A fitted model's guesses for possibly hypothetical materials:

formula; space group; theory; result
YPd4Ge6; I-42m; ML-r2SCAN; Poisson ratio 0.405
YVPt6; P4/mmm; ML-r2SCAN; mean sound speed 2.55 km/s
Hf4Co5Sn; P4/mmm; ML-r2SCAN; reflectance (550 nm) 47.4 %
EuCd2H6; P4/mmm; ML-r2SCAN; universal anisotropy index 0.75